Machine-learning estimates, not calculations

Pm-3m LuPd(110) on C2/c Nb2O5(100); ML-predicted r²SCAN+rVV10 (remark: this method failed a lab check: work of separation); work of separation: 2.27 J/m²
Cu₃Sn(001) covered by V₃B₄(001); ML-predicted r²SCAN+rVV10; work of separation: 3.24 J/m²
In(101) covered by Ir₂Si(100); ML-predicted r²SCAN+rVV10; work of separation: 3.35 J/m²
Ir(100) covered by Zr₂InN(0001); ML-predicted r²SCAN+rVV10; work of separation: 6.72 J/m²
R-3m RbErO2(10-14) on P21/m TiS3(001); ML-predicted r²SCAN+rVV10; work of separation: 0.5 J/m²
SnF₄(001) covered by Ba₂Nb₅O₉(001); ML-predicted r²SCAN+rVV10 (remark: this method failed a lab check: work of separation); work of separation: 1.72 J/m²
AlF₃(011̄2) covered by TiSi₂(010) (Cmcm); ML-predicted r²SCAN+rVV10 (remark: this method failed a lab check: work of separation); work of separation: 0.83 J/m²
BaSe(100) covered by Nb₃S₄(112̄0); ML-predicted r²SCAN+rVV10 (remark: this method failed a lab check: work of separation); work of separation: 0.44 J/m²
TaB(101)–Cu(001) interface; ML-predicted r²SCAN+rVV10 (remark: this method has passed no lab check, and failed one on pairs that react); work of separation: 3.65 J/m²
BaHI(001) covered by CrSBr(001); ML-predicted r²SCAN+rVV10; work of separation: 0.22 J/m²
Ni(001) on TiSi(001) (FeB structure); ML-predicted r²SCAN+rVV10 (remark: this method has passed no lab check, and failed one on pairs that react); work of separation: 4.15 J/m²
cubic GaN(110) covered by Ni₃Se₂(101̄1); ML-predicted r²SCAN+rVV10 (remark: this method failed a lab check: work of separation); work of separation: 0.89 J/m²
Hf₃Si₂(111) covered by Ru₂Si(001); ML-predicted r²SCAN+rVV10; work of separation: 4.37 J/m²
Pm-3m MgAg(110) on Fm-3m CaO(100); ML-predicted r²SCAN+rVV10 (remark: this method failed a lab check: work of separation); work of separation: 0.72 J/m²
Cu₂ZnGeS₄(001) covered by FeRh(100); ML-predicted r²SCAN+rVV10 (remark: this method failed a lab check: work of separation); work of separation: 2.62 J/m²
LaGa₂(0001) covered by Ti₃O(0001); ML-predicted r²SCAN+rVV10; work of separation: 3.45 J/m²